Surrogate-model predictions

{"compound": "cubic V₃Ge(100)/cubic TiN(100) stack", "method": "ML-estimated r2SCAN+rVV10", "separation work [J m-2]": 2.71}
{"compound": "Sn(100) on WSi2(110) (molybdenum disilicide structure)", "method": "ML-estimated r2SCAN+rVV10", "remark": "this method has passed no lab check, and failed one on pairs that react", "ideal work of separation (W_sep) [J m-2]": 1.76}
{"compound": "R-3c PrAlO3(01-12) on Fd-3m Ca2Ta2O7(100)", "method": "ML-estimated r2SCAN+rVV10", "separation work [J m-2]": 2.19}
{"compound": "CrB-type TaB(010)/cubic MgSe₂(110) stack", "method": "ML-estimated r2SCAN+rVV10", "remark": "this method failed a lab check: work of separation", "separation work [J m-2]": 3.35}
{"compound": "cubic FeRh(100)/rhombohedral Ga₂O₃(0001) stack", "method": "ML-estimated r2SCAN+rVV10", "remark": "this method failed a lab check: work of separation", "separation work [J m-2]": 2.65}
{"compound": "tetragonal ZnGa₂Te₄(100)/tetragonal SnF₄(001) stack", "method": "ML-estimated r2SCAN+rVV10", "separation work [J m-2]": 0.21}
{"compound": "NaCl-type TbAs(100)/hexagonal Co(0001) stack", "method": "ML-estimated r2SCAN+rVV10", "separation work [J m-2]": 2.43}
{"compound": "rhombohedral LiPb(011̄2)/cubic Co₂MnSi(110) stack", "method": "ML-estimated r2SCAN+rVV10", "separation work [J m-2]": 1.85}
{"compound": "orthorhombic CaBr₂(010)/orthorhombic Sr₂PdO₃(001) stack", "method": "ML-estimated r2SCAN+rVV10", "separation work [J m-2]": 0.26}
{"compound": "orthorhombic Al₄CO₄(010)/cubic CsPbBr₃(100) stack", "method": "ML-estimated r2SCAN+rVV10", "separation work [J m-2]": 0.72}
{"compound": "cubic ErSb(100)/hexagonal Mg(101̄1) stack", "method": "ML-estimated r2SCAN+rVV10", "separation work [J m-2]": 1.18}
{"compound": "cubic Sc₃InN(110)/cubic VH₂(111) stack", "method": "ML-estimated r2SCAN+rVV10", "separation work [J m-2]": 1.79}
{"compound": "hexagonal Mg(101̄1)/C54 RuAl₂(001) stack", "method": "ML-estimated r2SCAN+rVV10", "remark": "this method failed a lab check: work of separation", "separation work [J m-2]": 2.1}
{"compound": "Pt(001) on C-ended Ti₃AlC(001)", "method": "ML-estimated r2SCAN+rVV10", "remark": "this method has passed no lab check, and failed one on pairs that react", "ideal work of separation (W_sep) [J m-2]": 4.78}
{"compound": "MgCu2-type ScNi₂(100)/cubic Li₂AgSb(100) stack", "method": "ML-estimated r2SCAN+rVV10", "remark": "this method failed a lab check: work of separation", "separation work [J m-2]": 2.02}
{"compound": "orthorhombic CdP₂(110)/rhombohedral CdCN₂(112̄0) stack", "method": "ML-estimated r2SCAN+rVV10", "separation work [J m-2]": 0.96}
{"compound": "Pm-3m TmTl(111) on P63/mmc K3Sb(0001)", "method": "ML-estimated r2SCAN+rVV10", "remark": "this method failed a lab check: work of separation", "separation work [J m-2]": 0.7}
{"compound": "body-centered cubic Mo(111)/cubic Ir₃Ge₇(110) stack", "method": "ML-estimated r2SCAN+rVV10", "separation work [J m-2]": 3.75}
{"compound": "Im-3m W(100) on R-3m Bi2Te2Se(0001)", "method": "ML-estimated r2SCAN+rVV10", "remark": "this method failed a lab check: work of separation", "separation work [J m-2]": 2.26}
{"compound": "CsCl-type TiTc(100)/hexagonal YGa₂(0001) stack", "method": "ML-estimated r2SCAN+rVV10", "separation work [J m-2]": 3.59}
{"compound": "tetragonal BaO₂(110)/L-Mg₂NF(001) stack", "method": "ML-estimated r2SCAN+rVV10", "separation work [J m-2]": 1}
{"compound": "hexagonal Hf₅Si₃(0001)/rhombohedral RbHoO₂(101̄4) stack", "method": "ML-estimated r2SCAN+rVV10", "remark": "this method failed a lab check: work of separation", "separation work [J m-2]": 1.71}
{"compound": "Cmc21 Cs2Se3(010) on Pm-3m SrTiO3(100)", "method": "ML-estimated r2SCAN+rVV10", "separation work [J m-2]": 0.56}
{"compound": "P2/c MgWO4(110) on Fd-3m C(100)", "method": "ML-estimated r2SCAN+rVV10", "separation work [J m-2]": 1.05}
{"compound": "cubic LuS(100)/orthorhombic YSi(001) stack", "method": "ML-estimated r2SCAN+rVV10", "separation work [J m-2]": 1.15}
{"compound": "Ni(001) on B-ended VB₂(0001)", "method": "ML-estimated r2SCAN+rVV10", "remark": "this method has passed no lab check, and failed one on pairs that react", "ideal work of separation (W_sep) [J m-2]": 5.17}
{"compound": "Cd(0001) on NaTaO3(120) (orthorhombic perovskite structure)", "method": "ML-estimated r2SCAN+rVV10", "remark": "this method failed a lab check: a work of adhesion's change between two substrates", "ideal work of separation (W_sep) [J m-2]": 0.37}
{"compound": "P-6m2 TaN(10-10) on R-3m SrSn2As2(0001)", "method": "ML-estimated r2SCAN+rVV10", "separation work [J m-2]": 0.53}
{"compound": "P-6m2 WN(0001) on R-3c AlF3(01-12)", "method": "ML-estimated r2SCAN+rVV10", "remark": "this method failed a lab check: work of separation", "separation work [J m-2]": 0.61}
{"compound": "Cu(001) on OsO2(101) (rutile structure)", "method": "ML-estimated r2SCAN+rVV10", "remark": "this method has passed no lab check, and failed one on pairs that react", "ideal work of separation (W_sep) [J m-2]": 1.99}
{"compound": "rhombohedral ZnSnF₆(011̄2)/rhombohedral MgTiO₃(011̄2) stack", "method": "ML-estimated r2SCAN+rVV10", "separation work [J m-2]": 1.22}
{"compound": "Rh(001) on SrVO₃(110)", "method": "ML-estimated r2SCAN+rVV10", "remark": "this method has passed no lab check, and failed one on pairs that react", "ideal work of separation (W_sep) [J m-2]": 1.76}